Rough figures, taken from calculations and perturbed at random.

If you need the complex binding energy (Fermi energy at mid-gap, positive if bound) for Cl on C's site next to interstitial C in 4H-SiC (P63mc) (remark: Cl_C–C_i(+1) has rearranged away from the named sites), approximate HSE06 gives about 3.4 eV.
In the case of the (V(O)–Hf(Ga)) defect complex in β-Ga₂O₃, the complex binding energy (Hf(Ga)• + V(O)× ⇌ (Hf(Ga)–V(O))•, positive if bound) from approximate HSE06 is about -0.24 eV.
The complex binding energy (Ti(Si)× + V(Si)′′′′ ⇌ (Ti(Si)–V(Si))′′′′, positive if bound) obtained with approximate HSE06 for the (V(Si)–Ti(Si)) defect complex in β-Si₃N₄ (P6₃/m, no. 176) (remark: Ti_Si–v_Si(-4) may not be converged; Ti_Si–v_Si can rearrange into a lower defect; v_Si(-4) may not be converged; v_Si can rearrange into a lower defect) is 1.97 eV.
Within the approximate PBE0 approximation, the complex binding energy (P(Si)′ + P(Si)• ⇌ (P(Si)–P(Si))×, positive if bound) for the (P(Si)–P(Si)) defect complex in ZrSiO₄ (I4₁/amd, no. 141) takes the value about 0.91 eV.
With approximate HSE06, the complex binding energy (Fermi energy at mid-gap, positive if bound) for the (Y(Ti)–Mg(Ti)) defect complex in anatase (TiO₂) is about -0.5 eV.
Evaluating the complex binding energy (As(Ga)• + As(Ga)•• ⇌ (As(Ga)–As(Ga))•••, positive if bound) for the (As(Ga)–As(Ga)) defect complex in GaAs with approximate r2SCAN gives -0.5 eV.
In the approximate HSE06 description of the (Y(Al)–N(O)) defect complex in alpha-Al₂O₃ (remark: N_O–Y_Al(+4) may not be converged; the host may rearrange around N_O–Y_Al(+4); N_O(+4) may not be converged), the complex binding energy (Fermi energy at the valence band edge, positive if bound) is about 0.4 eV.
Approximate HSE06 complex binding energy (C(O)•• + V(O)•• ⇌ (C(O)–V(O))••••, positive if bound) for C on O's site next to a vacancy of O in bixbyite In2O3 (Ia-3) (remark: the host may rearrange around C_O–v_O(+4)): -0.36 eV.
